Surrogate-model predictions

At the estimated HSE level, a gallium–rhenium defect pair (Ga_W–Re_W) in 2H-tungsten(IV) selenide shows a binding energy (neutral pair from neutral constituents, positive = bound) of 1.37 eV.

At the ML-HSE level, a zirconium–iron defect pair (Zr_In–Fe_i) in indium gallium zinc oxide [P2/m, #10] (long-range-ordered alloy) shows a binding energy (Zr_In^+1 + Fe_i^+3 -> (Zr_In-Fe_i)^+4, positive = bound) of -0.97 eV.

At the ML-predicted HSE level, a magnesium–chlorine defect pair (Mg_Ga–Cl_i) in CuAu-I ordered InGaAs2 (long-range-ordered alloy) shows a binding energy (Mg_Ga^-1 + Cl_i^+1 -> (Mg_Ga-Cl_i)^0, positive = bound) of 0.75 eV.

According to ML-estimated HSE, a lutetium–iron defect pair (Lu_La–Fe_i) in hexagonal lanthanum(III) oxide [P-3m1, #164] has a binding energy (neutral pair from neutral constituents, positive = bound) of 0.27 eV.

At the surrogate HSE level, a nitrogen–manganese defect pair (N_O–Mn_i) in monoclinic hafnium dioxide shows a binding energy (N_O^-1 + Mn_i^+1 -> (N_O-Mn_i)^0, positive = bound) of 0.89 eV.

At the surrogate HSE level, Li on Cu's site next to Sb on Cu's site in Cu2O [Pn-3m] shows a binding energy (Li_Cu^0 + Sb_Cu^0 -> (Li_Cu-Sb_Cu)^0, positive = bound) of 0.14 eV.

At the surrogate HSE level, an arsenic–calcium defect pair (As_O–Ca_Zr) in monoclinic zirconium oxide shows a binding energy (Fermi level at the host's own trapped hole's level, positive = bound) of 1.31 eV.

According to ML-predicted HSE, Sn on Ga's site next to W on Ga's site in zinc-blende GaSb [F-43m] has a binding energy (Sn_Ga^+1 + W_Ga^-1 -> (Sn_Ga-W_Ga)^0, positive = bound) of 0.24 eV.

At the ML-predicted HSE level, a zinc–zinc defect pair (Zn_Ge–Zn_Ge) in diamond-cubic germanium [Fd-3m, #227] shows a binding energy (EF at midgap, positive = bound) of -1.01 eV.

At the ML-HSE level, a lanthanum–lithium defect pair (La_Ga–Li_i) in wurtzite gallium(III) nitride shows a binding energy (La_Ga^0 + Li_i^+1 -> (La_Ga-Li_i)^+1, positive = bound) of 0.19 eV.

At the surrogate HSE level, a sodium–oxygen defect pair (Na_Al–O_i) in alpha-aluminium oxide shows a binding energy (Na_Al^-2 + O_i^0 -> (Na_Al-O_i)^-2, positive = bound) of 0.7 eV.

At the ML-predicted HSE level, an iron–iron defect pair (Fe_Al–Fe_Al) in wurtzite aluminium nitride [P6_3mc, #186] shows a binding energy (Fe_Al^-1 + Fe_Al^-1 -> (Fe_Al-Fe_Al)^-2, positive = bound) of -0.31 eV.

At the ML-estimated HSE level, a bromine–hydrogen defect pair (Br_O–H_i) in magnesia [Fm-3m, #225] shows a binding energy (Br_O^+1 + H_i^-1 -> (Br_O-H_i)^0, positive = bound) of 0.94 eV.

At the ML-estimated HSE level, a gallium–sodium defect pair (Ga_O–Na_i) in wurtzite beryllia shows a binding energy (neutral pair from neutral constituents, positive = bound) of 5.93 eV.

According to ML-HSE, a chlorine–selenium defect pair (Cl_O–Se_O) in wurtzite zinc(II) oxide [P6_3mc, #186] has a binding energy (Cl_O^+1 + Se_O^0 -> (Cl_O-Se_O)^+1, positive = bound) of -0.04 eV.

According to ML-estimated HSE, a carbon–magnesium defect pair (C_B–Mg_B) in zinc-blende boron nitride has a binding energy (C_B^+1 + Mg_B^0 -> (C_B-Mg_B)^+1, positive = bound) of 0.67 eV.